{"compound": "In8C3N4", "space_group": "#166", "method": "ML-DFT-r2SCAN", "max. phononic bandgap width [1/cm]": 227}
{"compound": "Cu2ZnCaSe4", "space_group": "I-4", "method": "ML-DFT-r2SCAN", "max. phononic bandgap width [1/cm]": 18}